1. Na₂Li₁₇Nb₃O₁₇ [Cm]: ML-r2SCAN meta-GGA largest longitudinal g 37 mV m/N
2. NaSb₃O₈ [Cm]: ML-r2SCAN meta-GGA largest longitudinal g 71 mV m/N
3. Na₂TlBS₄ [I4̄]: ML-r2SCAN meta-GGA largest longitudinal g 185 mV m/N
4. SbTeO₄ [Cc]: ML-r2SCAN meta-GGA largest longitudinal g 152 mV m/N
5. Ra₃Dy₄O₉ [R32]: ML-r2SCAN meta-GGA largest longitudinal g 2 mV m/N
6. Ag2CdBr4 [I-42m]: ML-r2SCAN+rVV10 and r2SCAN largest longitudinal g 273 mV m/N
7. ScSb [F4̄3m]: ML-r2SCAN meta-GGA largest longitudinal g 55 mV m/N
8. HfMg₂Zn₅MoN₈ [I4̄2m]: ML-r2SCAN meta-GGA largest longitudinal g 20 mV m/N
9. Ba₄Ca₃F₁₄ [P6̄2m]: ML-r2SCAN meta-GGA largest longitudinal g 85 mV m/N
10. Ag₂PS₁₀ [P2₁2₁2]: ML-r2SCAN+rVV10 and r2SCAN largest longitudinal g 24 mV m/N
11. LaCdF₅ [P2₁2₁2₁]: ML-r2SCAN+U and HSE06 largest longitudinal g 34 mV m/N
12. GeC [F-43m]: ML-r2SCAN meta-GGA largest longitudinal g 3 mV m/N
13. Nb₂Ru₂AlSb [I4̄2d]: ML-r2SCAN meta-GGA largest longitudinal g 14 mV m/N
14. Mg₂BeMoN₄ [I4̄2m]: ML-r2SCAN meta-GGA largest longitudinal g 28 mV m/N
15. KVS(AsS₄) [P2₁2₁2₁]: ML-r2SCAN+U and HSE06 largest longitudinal g 40 mV m/N
16. Mg2AlAg2B5S12 [I-4]: ML-r2SCAN meta-GGA largest longitudinal g 41 mV m/N